{"formula": "NiRh2Ir", "sg": "P4mm", "case": "(112) surface", "xc": "an ML model of the study of adsorption in HSE06 (starting from r²SCAN's structures)", "adsorption energy of H by HSE06 [eV]": -0.73}
{"formula": "(111)-oriented orthorhombic ScNiO3 surface", "sg": "Pnma, orthorhombic", "xc": "ML-r2SCAN", "adsorption energy of H2O by r2SCAN [eV]": -1.18}
{"formula": "MnCu2Al4", "sg": "R-3m", "case": "(0001) surface", "xc": "an ML model of the study of adsorption in HSE06 (starting from r²SCAN's structures)", "adsorption energy of N by HSE06 [eV]": -0.24}
{"formula": "InTi3N2", "sg": "P63/mmc", "case": "(10-10) surface", "xc": "an ML model of the study of adsorption in HSE06+D4 (starting from r²SCAN's structures)", "adsorption energy of H by HSE06+D4 [eV]": -0.64}
{"formula": "(211)-oriented tetragonal V3Ge2 surface", "sg": "P4/mbm, tetragonal", "xc": "ML-r2SCAN", "adsorption energy of OOH by r2SCAN [eV]": 1.87}
{"formula": "(001)-oriented tetragonal GaFe2Co3 surface", "sg": "P4/mmm, tetragonal", "xc": "ML-r2SCAN", "adsorption energy of H by r2SCAN [eV]": -0.54}
{"formula": "(001)-oriented orthorhombic YbPdZnGa surface", "sg": "Pnma, orthorhombic", "xc": "ML-RPBE", "adsorption energy of H by RPBE [eV]": -0.14}
{"formula": "(0001)-oriented rhombohedral Pt3Au2 surface", "sg": "R-3m, rhombohedral", "xc": "an ML model of the study of adsorption in HSE06 (starting from r²SCAN's structures)", "adsorption energy of H by HSE06 [eV]": 0.05}
{"formula": "BaPt2Al3", "sg": "P6/mmm", "case": "(10-10) surface", "xc": "ML-r2SCAN", "adsorption energy of F by r2SCAN [eV]": -2.53}
{"formula": "(0001)-oriented trigonal Mg2BeCu3N4 surface", "sg": "P-3m1, trigonal", "xc": "an ML model of the study of adsorption in HSE06 (starting from r²SCAN's structures)", "adsorption energy of NH3 by HSE06 [eV]": -0.87}
{"formula": "MgHgZn2Te4", "sg": "I-42m", "case": "(102) surface", "xc": "an ML model of the study of adsorption in HSE06 (starting from r²SCAN's structures)", "adsorption energy of O by HSE06 [eV]": 1.28}
{"formula": "Cs2HfSnTe4", "sg": "P63cm", "case": "(11-20) surface", "xc": "ML-RPBE", "adsorption energy of O by RPBE [eV]": -0.09}
{"formula": "NiCuZnAl", "sg": "P4mm", "case": "(111) surface", "xc": "an ML model of the study of adsorption in HSE06 (starting from r²SCAN's structures)", "adsorption energy of H by HSE06 [eV]": -0.38}
{"formula": "(110)-oriented cubic YbCu3V4O12 surface", "sg": "Im-3, cubic", "xc": "ML-r2SCAN", "adsorption energy of S by r2SCAN [eV]": -0.25}
{"formula": "(111)-oriented cubic Li2TlSb surface", "sg": "Fm-3m, cubic", "xc": "an ML model of the study of adsorption in HSE06 (starting from r²SCAN's structures)", "adsorption energy of O by HSE06 [eV]": 0.32}
{"formula": "(001)-oriented triclinic Ag5Au4Al surface", "sg": "P-1, triclinic", "xc": "ML-r2SCAN", "adsorption energy of O by r2SCAN [eV]": 0.79}
{"formula": "Zr12InC6N5", "sg": "P-3m1", "case": "(01-11) surface", "xc": "an ML model of the study of adsorption in HSE06+D4 (starting from r²SCAN's structures)", "adsorption energy of N by HSE06+D4 [eV]": -1.51}
{"formula": "(01-12)-oriented trigonal Fe5Ga4 surface", "sg": "P-3m1, trigonal", "xc": "ML-RPBE", "adsorption energy of H by RPBE [eV]": -0.48}
{"formula": "(100)-oriented orthorhombic Tb3PTe2 surface", "sg": "Immm, orthorhombic", "xc": "ML-RPBE", "adsorption energy of S by RPBE [eV]": -1.50}
{"formula": "CrN", "sg": "Fm-3m", "case": "(100) surface", "xc": "an ML model of the study of adsorption in HSE06+D4 (starting from r²SCAN's structures)", "adsorption energy of H by HSE06+D4 [eV]": -0.04}
{"formula": "(103)-oriented tetragonal CsMn2O4 surface", "sg": "I41/amd, tetragonal", "xc": "ML-RPBE", "adsorption energy of CO by RPBE [eV]": -0.32}
{"formula": "(211)-oriented tetragonal Pt2B surface", "sg": "I4/mcm, tetragonal", "xc": "ML-RPBE", "adsorption energy of S by RPBE [eV]": -1.06}
{"formula": "(100)-oriented tetragonal ZnBeSn2Sb4 surface", "sg": "I-4, tetragonal", "xc": "an ML model of the study of adsorption in HSE06+D4 (starting from r²SCAN's structures)", "adsorption energy of CO by HSE06+D4 [eV]": -0.81}
{"formula": "(311)-oriented cubic NbTa2 surface", "sg": "Fd-3m, cubic", "xc": "ML-r2SCAN", "adsorption energy of O by r2SCAN [eV]": -3.33}
{"formula": "(210)-oriented monoclinic CoCuGe2 surface", "sg": "P21/c, monoclinic", "xc": "an ML model of the study of adsorption in HSE06 (starting from r²SCAN's structures)", "adsorption energy of CO by HSE06 [eV]": -1.60}
{"formula": "(021)-oriented orthorhombic Be2Fe9Cu2Si3Pd12 surface", "sg": "Pmmn, orthorhombic", "xc": "ML-RPBE", "adsorption energy of H by RPBE [eV]": -0.40}
{"formula": "(02-21)-oriented rhombohedral Ni9Ge surface", "sg": "R-3m, rhombohedral", "xc": "ML-r2SCAN", "adsorption energy of H by r2SCAN [eV]": -0.72}
{"formula": "(100)-oriented tetragonal SrPdAgSb2 surface", "sg": "P4/nmm, tetragonal", "xc": "ML-RPBE", "adsorption energy of C by RPBE [eV]": 3.94}
{"formula": "(001)-oriented tetragonal CrIr2Ag surface", "sg": "P4/mmm, tetragonal", "xc": "ML-r2SCAN", "adsorption energy of NH3 by r2SCAN [eV]": -0.56}
{"formula": "(11-23)-oriented rhombohedral Nb3N surface", "sg": "R-3c, rhombohedral", "xc": "ML-BEEF-vdW, on RPBE's structures", "adsorption energy of CO by BEEF-vdW [eV]": -2.89}
{"formula": "(110)-oriented orthorhombic CaSnIn2 surface", "sg": "Cmcm, orthorhombic", "xc": "ML-r2SCAN", "adsorption energy of CO by r2SCAN [eV]": -0.54}
{"formula": "Fe2Ru5Si", "sg": "R-3m", "case": "(01-18) surface", "xc": "ML-RPBE", "adsorption energy of H by RPBE [eV]": -0.57}